Estimates, from a fitted model

Columns: ML-estimated formation enthalpy [eV per atom]; ML-estimated volume per atom [Å³]; ML-estimated highest Γ-point phonon frequency [cm⁻¹]; ML-estimated bulk modulus [gigapascals]; ML-estimated total thermal conductivity [W/(m K)]
Ni<sub>4</sub>P<sub>3</sub> = -0.51, 12.11, 420, 170, 17.4
Sr<sub>2</sub>CoCrO<sub>6</sub> = -2.4, 12.12, 750, 133, 2.21
RbCe2H2BrO6 = -2.5, 15.86, 1800, 52, 1.94
Li<sub>2</sub>TlCrTe<sub>3</sub> = -0.64, 26.4, 350, 21.6, 0.59
monoclinic K<sub>3</sub>CrN<sub>3</sub> (Cc) = -0.44, 19.00, 960, 37.2, 2.26
H4SnO3 = -1.1, 10.70, 2800, 20.1, 2.24
MnTe<sub>0.7</sub>Se<sub>0.3</sub> = -0.62, 26.1, 210, 39.3, 1.97
Cu3SO6 = -1.1, 11.65, 1200, 66, 2.80
Cd<sub>2</sub>Ge = 0.01, 22.7, 140, 59, 12.1
VBi2 = -0.04, 24.3, 190, 54, 5.5
Ca3Si2 = -0.57, 26.9, 320, 47.9, 2.17
CoSi<sub>3</sub> = -0.19, 13.42, 450, 139, 21.6
tetragonal BeS<sub>2</sub> (I4/mcm) = -0.77, 14.83, 700, 91, 9.1
PCl<sub>2</sub> = -0.69, 27.5, 520, 9.2, 2.56
Ba<sub>9</sub>Na<sub>2</sub>Ge<sub>3</sub>CO<sub>18</sub> = -2.7, 16.61, 980, 70, 1.09
Nd<sub>4</sub>Al<sub>2</sub>ZnO<sub>10</sub> = -3.5, 13.37, 790, 146, 2.36